Estimated by a model fitted to DFT

| Crystal | Case | Theory | Remark | Result |
|---|---|---|---|---|
| monoclinic HfO2 | Li on Hf's site next to Mo on Hf's site | ML-predicted HSE06 | shallow levels aren't counted | energy of the -3/-4 transition below the conduction band bottom 0.41 eV |
| monoclinic ZrO2 | nearest-neighbour pair of the Li_Zr substitutional defect and Hf on the Zr sublattice | estimated HSE06 | - | energy released by the reaction Hf_Zr(0) + Li_Zr(-3) → Hf_Zr–Li_Zr(-3) 0.05 eV |
| β-Ga2O3 | first-neighbour pair formed by an interstitial O atom and Be occupying one Ga site | surrogate HSE06 | shallow levels aren't counted | E(0/-1) − E_VBM 2.22 eV |
| hafnon, HfSiO4 | C substituting for Si next to La replacing a Si atom | estimated HSE06 | - | reaction energy gain for C_Si(-2) + La_Si(-1) → C_Si–La_Si(-3) 0.26 eV |